Machine-learning estimates, not calculations

1. Pd(100) deposited on ScTe(10-11): ML-r2SCAN+rVV10 work of separation 3.78 J/m²